Estimates for ideal, clean interfaces

Pm-3m BaZrO3(100) on R-3m NaRhO2(10-14)
functional: ML-r2SCAN+rVV10
work of separation: 2.34 J/m²

orthorhombic Ag$_{2}$BaSnS$_{4}$(100)/cubic sodium selenide (111)
functional: ML-r2SCAN+rVV10
work of separation: 0.25 J/m²

cubic niobium(100)/hexagonal BaAgP(0001)
functional: ML-r2SCAN+rVV10
remark: this method failed a lab check: work of separation
work of separation: 0.68 J/m²

tetragonal diplatinum silicide (100)/trigonal silver subfluoride (10-10)
functional: ML-r2SCAN+rVV10
work of separation: 1.84 J/m²

cubic PdGa(100)/tetragonal pentatungsten trisilicide (100)
functional: ML-r2SCAN+rVV10
work of separation: 2.79 J/m²

P21/c LaTaO4(001) on F-43m ZnS(110)
functional: ML-r2SCAN+rVV10
work of separation: 0.86 J/m²

nickel monoaluminide (110) in contact with C-terminated Ti$_{3}$AlC(001)
functional: ML-r2SCAN+rVV10
remark: this method has passed no lab check, and failed one on pairs that react
work of separation: 2.88 J/m²

P-1 HfZrO4(001) [baddeleyite (001)] on P-3m1 La2O3(01-11)
functional: ML-r2SCAN+rVV10
work of separation: 2.18 J/m²

Pm-3m Ba3SnO(100) on Pm-3m LaAlO3(110)
functional: ML-r2SCAN+rVV10
remark: this method failed a lab check: work of separation
work of separation: 1.2 J/m²

cubic TiIr$_{3}$(100)/rhombohedral KDyS$_{2}$(10-11)
functional: ML-r2SCAN+rVV10
remark: this method failed a lab check: work of separation
work of separation: 1.59 J/m²

cubic barium stannate (100)/orthorhombic PbBi$_{2}$S$_{4}$(001)
functional: ML-r2SCAN+rVV10
work of separation: 0.97 J/m²

hexagonal YCu$_{5}$(11-21)/orthorhombic FeAl$_{3}$Si$_{2}$(110)
functional: ML-r2SCAN+rVV10
work of separation: 3.3 J/m²